Predictions of a model fitted to DFT for possibly hypothetical materials.

NaH2At2 in C2/m by ML-r2SCAN+rVV10 -> electron band mass 0.36 m_0
Na2Cd3Ag4Br12 in P1 by ML-r2SCAN+rVV10 -> electron band mass 0.34 m_0
LiHgInF6 in P21 by ML-r2SCAN, without spin-orbit coupling, over all directions -> electron band mass 0.55 m_0
BiMn2ScO6 in R3 by ML-r2SCAN+U -> electron band mass 1.47 m_0
LiCa2Nd2SnF15 in Pmmn by ML-r2SCAN -> electron band mass 0.98 m_0
FrMgSb in P4/nmm by ML-r2SCAN+rVV10 -> electron band mass 0.243 m_0
Na2K2CdAs2 in R-3m by ML-r2SCAN+rVV10 -> electron band mass 0.223 m_0
Tl8Sn3Ge3OsI18Br6 in P-1 by ML-r2SCAN+rVV10 -> electron band mass 0.91 m_0
Zr2SnO5 in P4/mmm by ML-r2SCAN+rVV10 -> electron band mass 0.50 m_0
Ca2SbO2CBr in Fd-3 by ML-r2SCAN+rVV10 -> electron band mass 0.83 m_0
Ba2Ra3Gd5Br5O10 in Pmc2_1 by ML-r2SCAN+rVV10 -> electron band mass 0.86 m_0
Zr3O3N2 in Cmc2_1 by ML-r2SCAN -> electron band mass 1.42 m_0